A fitted model's guesses for materials that may not exist (not first-principles results).

compound; space group; case; method; remark; charge-state transition level (1+/0) referenced to the VBM [eV]
Tl3BSe3; P21/m; Gd on Tl's site; ML-r²SCAN+rVV10 with HSE06 band edges; "further charges may be stable; 4f levels left out"; 1.17